ML-r²SCAN+SOC predicts that triclinic MgSc$_4$TiGeO$_{12}$ (P-1) has a CB spin-splitting coefficient α of 0.0000 eV Å. ML-r²SCAN+SOC gives monoclinic Ba$_5$Sm$_4$Cu$_2$Tc$_6$O$_{34}$ (P2$_1$) a CB spin-splitting coefficient α of 0.0625 eV Å. ML-r²SCAN+SOC predicts that rhombohedral Na$_4$Sc$_3$InS$_8$ (R-3m) has a CB spin-splitting coefficient α of 0.0000 eV Å. ML-r²SCAN+SOC gives monoclinic K$_4$As$_2$O$_4$ (P2$_1$/c) a CB spin-splitting coefficient α of 0.0000 eV Å. ML-r²SCAN+SOC predicts that triclinic Cr$_{12}$Si$_2$GeSe$_{24}$ (P-1) has a CB spin-splitting coefficient α of 0.0000 eV Å. ML-r²SCAN+SOC predicts that monoclinic SrNb$_2$O$_6$ (C2/m) has a CB spin-splitting coefficient α of 0.0000 eV Å. ML-r²SCAN+SOC gives triclinic C$_7$H$_3$BrN$_4$ (P-1) a CB spin-splitting coefficient α of 0.0000 eV Å. ML-r²SCAN+SOC predicts that monoclinic Y$_3$BiF$_{12}$ (P2$_1$) has a CB spin-splitting coefficient α of 0.3559 eV Å. ML-r²SCAN+SOC predicts that monoclinic CH$_8$AcLiN$_2$O (C2/c) has a CB spin-splitting coefficient α of 0.0000 eV Å. ML-r²SCAN+SOC gives triclinic Li$_2$GaRhTi$_2$O$_8$ (P1) a CB spin-splitting coefficient α of 0.0509 eV Å. ML-r²SCAN+SOC predicts that trigonal SnSbSe$_2$I (P321) has a CB spin-splitting coefficient α of 0.6471 eV Å. ML-r²SCAN+SOC gives orthorhombic KCaScO$_3$ (Cmcm) a CB spin-splitting coefficient α of 0.0000 eV Å. ML-r²SCAN+SOC gives triclinic C$_{30}$H$_8$F$_{10}$N$_4$ (P-1) a CB spin-splitting coefficient α of 0.0000 eV Å. ML-r²SCAN+SOC predicts that orthorhombic Te$_2$I$_2$O$_{11}$ (Pna2$_1$) has a CB spin-splitting coefficient α of 0.1502 eV Å. ML-r²SCAN+SOC predicts that orthorhombic BiHfTaO$_6$ (Pna2$_1$) has a CB spin-splitting coefficient α of 0.4358 eV Å. ML-r²SCAN+SOC predicts that Cs2NaSbCl6 (Fm-3m) has a CB spin-splitting coefficient α of 0.0000 eV Å. ML-r²SCAN+SOC gives SrTeO4 (Pnma) a CB spin-splitting coefficient α of 0.0000 eV Å. ML-r²SCAN+SOC gives hexagonal Mg$_5$(PO$_4$)$_3$Cl (P6$_3$/m) a CB spin-splitting coefficient α of 0.0000 eV Å. ML-r²SCAN+SOC predicts that monoclinic Eu$_5$CaBr$_{12}$ (C2/m) has a CB spin-splitting coefficient α of 0.0000 eV Å. ML-r²SCAN+SOC predicts that SrAs2S6 (C2/c) has a CB spin-splitting coefficient α of 0.0000 eV Å. ML-r²SCAN+SOC predicts that tetragonal Na$_8$Zr$_6$MnVO$_{20}$ (I-42m) has a CB spin-splitting coefficient α of 0.0397 eV Å. ML-r²SCAN+SOC gives orthorhombic K$_2$Ta$_2$O$_3$F$_6$ (P2$_1$2$_1$2$_1$) a CB spin-splitting coefficient α of 0.1523 eV Å. ML-r²SCAN+SOC predicts that Ge10H4O9Sr2 (C2/c) has a CB spin-splitting coefficient α of 0.0000 eV Å. ML-r²SCAN+SOC gives monoclinic Ba$_3$Al$_2$N$_4$ (C2/c) a CB spin-splitting coefficient α of 0.0000 eV Å. ML-r²SCAN+SOC predicts that triclinic C$_{11}$H$_{16}$BrClNOPb (P-1) has a CB spin-splitting coefficient α of 0.0000 eV Å. ML-r²SCAN+SOC predicts that orthorhombic Ac$_2$SiO$_4$Te (Pbcm) has a CB spin-splitting coefficient α of 0.0000 eV Å. ML-r²SCAN+SOC gives triclinic Sr$_2$CdTe$_3$C$_2$O$_{14}$ (P-1) a CB spin-splitting coefficient α of 0.0000 eV Å. ML-r²SCAN+SOC gives orthorhombic BaMoO$_4$ (Pbcm) a CB spin-splitting coefficient α of 0.0000 eV Å. ML-r²SCAN+SOC predicts that ZnAgScTe3 (C2) has a CB spin-splitting coefficient α of 0.1289 eV Å. ML-r²SCAN+SOC gives monoclinic In$_2$SbTe$_2$ (Cm) a CB spin-splitting coefficient α of 0.6473 eV Å. ML-r²SCAN+SOC predicts that MnPS3 (C2/m) has a CB spin-splitting coefficient α of 0.0000 eV Å. ML-r²SCAN+SOC predicts that monoclinic Na$_3$LiV$_{12}$O$_{32}$ (C2/m) has a CB spin-splitting coefficient α of 0.0000 eV Å.